A fitted model's guesses (not simulated directly)

We ran ML-GW (G0W0@r²SCAN) on HgMgTe$_{2}$ (space group I$\bar{4}$2d) and found that its estimated energy band gap is 1.86 eV. We ran ML-HSE06 on RaBe3O4 (space group P4/n) and found that its estimated energy band gap is 5.69 eV. We ran ML-HSE06 on B$_{8}$H$_{7}$FO$_{3}$ (space group I$\bar{4}$m2) and found that its estimated energy band gap is 6.12 eV. We ran ML-HSEsol on Y3ScO6 (space group P3m1) and found that its estimated energy band gap is 5.36 eV. We ran ML-HSE06 on RbNbSBr$_{4}$ (space group C2) and found that its estimated energy band gap is 2.60 eV. We ran ML-HSE06 on NaSeF$_{5}$ (space group Pnma) and found that its estimated energy band gap is 7.00 eV. When CdReO$_{4}$Cl (space group C2/m) is calculated with ML-HSE06, the estimated energy band gap is 4.49 eV. When SrCu$_{2}$P$_{2}$ (space group I4/mmm) is calculated with ML-HSE06, the estimated energy band gap is 0.00 eV. When Tl$_{2}$RbAlF$_{6}$ (space group Fm$\bar{3}$m) is calculated with ML-HSE06, the estimated energy band gap is 5.91 eV. We ran ML-GW (G0W0@r²SCAN) on Ca$_{3}$SnSe$_{4}$ (space group P4/mmm) and found that its estimated energy band gap is 1.02 eV. When GeHBr$_{2}$ (space group C2/m) is calculated with ML-HSE06, the estimated energy band gap is 3.58 eV. When La2MnFeSi2C (space group Cm) is calculated with ML-HSE06, the estimated energy band gap is 0.00 eV. We ran ML-DD-r²SCANH with spin-orbit coupling on ZnBe$_{2}$As$_{2}$ (space group P$\bar{3}$m1) and found that its estimated energy band gap is 0.70 eV. We ran ML-HSE06 on Li4Ca(PO4)2 (space group P1) and found that its estimated energy band gap is 7.59 eV. When GeAs$_{9}$ (space group C2/m) is calculated with ML-HSE06, the estimated energy band gap is 0.85 eV. When C$_{8}$H$_{6}$O$_{5}$Pb (space group P2$_{1}$/c) is calculated with ML-HSE06, the estimated energy band gap is 4.23 eV. We ran ML-HSE06 on Ba$_{3}$Y$_{2}$O$_{5}$I$_{2}$ (space group P$\bar{1}$) and found that its estimated energy band gap is 4.65 eV. We ran ML-HSE06 on V5Ga2P5Pt3 (space group P21/m) and found that its estimated energy band gap is 0.00 eV. We ran ML-HSE06+D3 on BaZnS$_{2}$ (space group R$\bar{3}$m) and found that its estimated energy band gap is 3.08 eV. When SnTeS$_{4}$ (space group P$\bar{3}$m1) is calculated with ML-HSE06, the estimated energy band gap is 0.97 eV. When CrPbGe$_{3}$ (space group R$\bar{3}$) is calculated with ML-HSE06, the estimated energy band gap is 0.00 eV. We ran ML-HSE06 on Ba$_{10}$CdV$_{6}$O$_{24}$F$_{2}$ (space group P1) and found that its estimated energy band gap is 2.48 eV. When BaZn$_{3}$TeS$_{3}$ (space group Pmn2$_{1}$) is calculated with ML-HSE06, the estimated energy band gap is 2.58 eV. We ran ML-HSE06 on K$_{2}$Li$_{2}$NpS$_{4}$ (space group C2/m) and found that its estimated energy band gap is 2.61 eV. When Rh$_{2}$Ge$_{3}$S$_{3}$ (space group R$\bar{3}$) is calculated with ML-HSE06, the estimated energy band gap is 1.17 eV. When Ag$_{2}$S$_{2}$O$_{7}$ (silver pyrosulfate) (space group P$\bar{1}$) is calculated with ML-HSE06, the estimated energy band gap is 4.32 eV. When CrRhSe$_{2}$ (space group P3m1) is calculated with ML-HSE06, the estimated energy band gap is 0.00 eV. When La$_{2}$Sn$_{2}$BiTe$_{4}$PS (space group P1) is calculated with ML-HSE06, the estimated energy band gap is 0.53 eV. We ran ML-HSE06 on InS$_{2}$AtO$_{8}$ (space group C2/m) and found that its estimated energy band gap is 3.79 eV. We ran ML-HSE06 on MnGa2TeO6 (space group C2/c) and found that its estimated energy band gap is 3.24 eV. We ran ML-HSE06 on ScCrS$_{2}$ (space group P2) and found that its estimated energy band gap is 0.24 eV. We ran ML-HSE06+D3 on chalcopyrite ZnSiSb$_{2}$ and found that its estimated energy band gap is 1.14 eV.